- Ca₂MnMoO₆ (space group P2₁/c): ML-r2SCAN+U Debye temperature of the mean phonon frequency 629 K
- TiSn₃O₈ (space group Immm), neutral Sn vacancy, under tin-rich conditions: ML-DFT (r2SCAN) change of net moment 0.01 μB